{"formula": "barium metaniobate (BaNb2O6)", "sg": "Pbam", "case": "Ba vacancy hopping, ion charge: 2, path: the easiest", "xc": "ML-r2SCAN on a learned potential's paths", "migration barrier [eV]": 3.1}
{"formula": "strontium metaniobate (SrNb2O6)", "sg": "Pbcn", "case": "O vacancy hopping, ion charge: -2, path: the easiest", "xc": "ML-r2SCAN on a learned potential's paths", "migration barrier [eV]": 0.8}
{"formula": "Ti3Si4W3", "sg": "P63/mcm", "case": "Ti vacancy hopping, path: the easiest", "xc": "ML-r2SCAN on a learned potential's paths", "migration barrier [eV]": 2.5}
{"formula": "ZnRuO4", "sg": "P2/c", "case": "Zn migration by the interstitial mechanism, charge: 2, path: the easiest", "xc": "ML-HSE06 on a learned potential's paths", "migration barrier [eV]": 0.5}